compound	symmetry	theory	energy distance to the next-lowest conduction band with the same spin orientation [eV]
CrCe6Si2S14	P1	ML-r2SCAN	0.04
Mn4Y8Sr5O21	I4/m	ML-r2SCAN+U	0.26
RaMnSbI	P4/nmm	ML-r2SCAN+rVV10	0.02
Tl2SnPuBr8	P21/c	ML-r2SCAN+rVV10	0.01
UBi2K2S6	C2/m	ML-r2SCAN+rVV10	0.05
CrIn2S4	P-1	ML-r2SCAN	0.33
MnLiAs2O7	P1	ML-r2SCAN+U	1.84
Ta2Eu4Na2Rb2O13	C2/c	ML-r2SCAN	0.00
C8H6CrO4	R3c	ML-r2SCAN+rVV10	0.00
CrPu2O4	P41	ML-r2SCAN+U	0.01
VKSe2	R-3m	ML-r2SCAN	0.75
NpY3Cs3S8	R-3m	ML-r2SCAN	0.03
MnVBiO6	P-1	ML-r2SCAN	0.09
NiSc2O4	Cmce	ML-r2SCAN+U	0.09
Ra2MnSiO6	P21/c	ML-r2SCAN+U	0.01
C30H24Cl2CuN4Se2	P-1	ML-r2SCAN+rVV10	0.83
V12In11O36	P1	ML-r2SCAN+U	0.07
ULa2Cs2S6	C2/m	ML-r2SCAN+rVV10	0.10
GaScMnS3	Cmcm	ML-r2SCAN	0.05
CuPtUO6	P42nm	ML-r2SCAN	0.01
Cr5Zn12Ca8S5N20	P-1	ML-r2SCAN+rVV10	0.05
C6H12CrP2O8	Fdd2	ML-r2SCAN+rVV10	0.00
Ti3MnSr4O12	R-3m	ML-r2SCAN+U	0.00
WNiSrBaO6	C2/c	ML-r2SCAN+U	0.02
MnCaCs8F12	P42/m	ML-r2SCAN+U	0.61
RaNi2P2O8	R-3	ML-r2SCAN+U	0.02
MoLiNaCl6	P-31c	ML-r2SCAN+U	0.02
FeTe2O8	C2/m	ML-r2SCAN+U+rVV10	0.97
ScEuLa2O4F4	Pmm2	ML-r2SCAN	1.93
Ba2TmFe3Mo3O15	Fmm2	ML-r2SCAN+U	0.05
Ti2Nb2MoCa3O12	P1	ML-r2SCAN+U	0.07
CoCaBa2O6	I4/mmm	ML-r2SCAN+U	0.15